Surrogate-model predictions

estimated DFT-HSE06 run on wurtzite gallium mononitride, (Br_N–Mn_Ga) defect complex finished: association energy (energy released on pairing) for Br_N²⁺ + Mn_Ga⁰ → (Br_N–Mn_Ga)²⁺ = 0.67 eV
surrogate DFT-HSE06 run on monoclinic gallium sesquioxide, (K_Ga–S_O) defect complex finished: association energy (energy released on pairing) for K_Ga⁰ + S_O²⁺ → (K_Ga–S_O)²⁺ = 3.53 eV
surrogate DFT-HSE06 run on α-quartz silicon(IV) oxide, (C_O–P_O) defect complex finished: association energy (energy released on pairing) for C_O²⁻ + P_O⁻ → (C_O–P_O)³⁻ = -0.62 eV
ML-predicted DFT-HSE06 run on monoclinic HfO2 (space group P21/c), Sc on Hf's site next to Ta on Hf's site finished: association energy (energy released on pairing) for neutral pair from neutral constituents = 4.29 eV
surrogate DFT-HSE06 run on zinc-blende boron monoarsenide, (Be_B–Mn_B) defect complex finished: association energy (energy released on pairing) for EF = Ev + Eg/2 = 0.07 eV
surrogate DFT-HSE06 run on rutile SnO2 (space group P42/mnm), Re on Sn's site next to interstitial Ni finished: association energy (energy released on pairing) for Re_Sn⁺ + Niᵢ⁰ + e⁻ → (Re_Sn–Niᵢ)⁰ = 0.53 eV
ML-DFT-HSE06 run on sapphire (aluminum(III) oxide), (Ta_Al–Oᵢ) defect complex finished: association energy (energy released on pairing) for Ta_Al²⁺ + Oᵢ⁰ → (Ta_Al–Oᵢ)²⁺ = 0.36 eV
surrogate DFT-HSE06 run on Cu2O (space group Pn-3m), Ga on Cu's site next to interstitial Co finished: association energy (energy released on pairing) for Ga_Cu⁰ + Coᵢ⁺ → (Ga_Cu–Coᵢ)⁺ = 0.3 eV
ML-DFT-HSE06 run on anatase titanium(IV) oxide (space group I4₁/amd), (Cᵢ–Fᵢ) defect complex finished: association energy (energy released on pairing) for neutral pair from neutral constituents = 2.85 eV
surrogate DFT-HSE06 run on c-elemental silicon, (Au_Si–O_Si) defect complex finished: association energy (energy released on pairing) for Au_Si⁰ + O_Si⁺ → (Au_Si–O_Si)⁺ = 2.02 eV
ML-DFT-HSE06 run on 4H-SiC (space group P63mc), Ge on C's site next to Sc on Si's site finished: association energy (energy released on pairing) for neutral pair from neutral constituents = 0.53 eV
ML-DFT-HSE06 run on sinoite (disilicon dinitride oxide), (Ag_Si–Niᵢ) defect complex finished: association energy (energy released on pairing) for n-type limit, EF = Ec = -0.28 eV
ML-predicted DFT-HSE06 run on MgO (space group Fm-3m), Sb on Mg's site next to Te on O's site finished: association energy (energy released on pairing) for EF = Ev + Eg/2 = 0.67 eV
surrogate DFT-HSE06 run on InGaZnO4 (space group P2/m), As on In's site next to Be on Zn's site, an ordered alloy finished: association energy (energy released on pairing) for As_In⁰ + Be_Zn⁰ → (As_In–Be_Zn)⁰ = 0.12 eV
ML-predicted DFT-HSE06 run on ZB gallium monoarsenide, (Sb_Ga–Fᵢ) defect complex finished: association energy (energy released on pairing) for p-type limit, EF = Ev = 0.31 eV
ML-predicted DFT-HSE06 run on β-trisilicon tetranitride (space group P6₃/m), (Kᵢ–Nᵢ) defect complex finished: association energy (energy released on pairing) for Kᵢ⁺ + Nᵢ³⁻ → (Kᵢ–Nᵢ)²⁻ = 2.93 eV